orthorhombic Zn₄Sb₂Te₃ (space group No. 26) by ML-DFT-r2SCAN → energy of formation -0.37 eV per atom